Surrogate-model predictions

We ran ML-estimated r²SCAN on Si_i diffusion in rhombohedral lithium tantalate (R3c) (rhombohedral, net charge +4) and found that its migration barrier is 2.57 eV.
We ran ML-r²SCAN on S migration by the vacancy mechanism in GaAs (F-43m) (zinc-blende, on As's site, paired with a vacancy of As, charge 0) and found that its migration barrier is 2.57 eV.
When vacancy-assisted diffusion of substitutional cadmium on nickel sites in orthorhombic nickel monosilicide (Pnma) (orthorhombic) is calculated with surrogate r²SCAN, the migration barrier is 2.49 eV.
We ran ML-estimated HSE on C_i diffusion in monoclinic gallium(III) oxide (C2/m) (β-phase, doubly negative) and found that its migration barrier is 1.6 eV.
We ran estimated HSE on Fe migration by the interstitial mechanism in Si3N4 (P63/m) (β-phase, charge +3) and found that its migration barrier is 0.38 eV.
When Cd migration by the vacancy mechanism in GaSb (F-43m) (zinc-blende, on Ga's site, paired with a vacancy of Ga, charge 0) is calculated with ML-estimated r²SCAN, the migration barrier is 1.64 eV.
We ran ML-r²SCAN on Hf_i diffusion in cubic yttrium aluminum garnet (Ia-3d) (garnet, net charge 0) and found that its migration barrier is 1.17 eV.
When vacancy-assisted diffusion of substitutional tellurium on cobalt sites in cubic cobalt disilicide (Fm-3m) (fluorite-type) is calculated with ML-estimated r²SCAN, the migration barrier is 3.11 eV.
When Sn_i diffusion in cubic calcium fluoride (Fm-3m) (fluorite-type, net charge +4) is calculated with ML-predicted r²SCAN, the migration barrier is 2.7 eV.
We ran ML-predicted HSE on Cr_i diffusion in hexagonal tungsten diselenide (P6_3/mmc) (bulk 2H, singly positive) and found that its migration barrier is 0.89 eV.
We ran surrogate HSE on Pd_i diffusion in hexagonal tungsten disulphide (P6_3/mmc) (bulk 2H, net charge 0) and found that its migration barrier is 0.98 eV.
We ran surrogate r²SCAN on Ta_i diffusion in monoclinic HZO (Pc) (ordered ferroelectric, singly positive) and found that its migration barrier is 2.06 eV.